Calculated results with some random noise added

Compound; Symmetry; System; Method; Remark; Result
monoclinic hafnium dioxide; P2_1/c; F(O)–Sc(Hf); approximate DFT-HSE06; -; E_bind (neutral pair from neutral constituents, positive if bound) 5.86 eV
hafnium zirconate (HfZrO4); Pc; Ga(Hf)–Si(Hf), ordered alloy phase; approximate DFT-HSE06; the host may rearrange around Ga_Hf–Si_Hf(+1); E_bind (Ga(Hf)⁰ + Si(Hf)¹⁺ → (Ga(Hf)-Si(Hf))¹⁺, positive if bound) 0.45 eV
zinc-blende SiGe; -; Va(Ge)–Va(Ge), ordered alloy phase; approximate DFT-HSE06; "v_Ge–v_Ge(0) can rearrange into a lower defect; v_Ge(0) can rearrange into a lower defect"; E_bind (Va(Ge)⁰ + Va(Ge)⁰ → (Va(Ge)-Va(Ge))⁰, positive if bound) 1.46 eV
alpha-Al2O3; R-3c; C on Al's site next to Ti on Al's site; approximate DFT-HSE06; C_Al–Ti_Al(0) has rearranged away from the named sites; E_bind (neutral pair from neutral constituents, positive if bound) 0.92 eV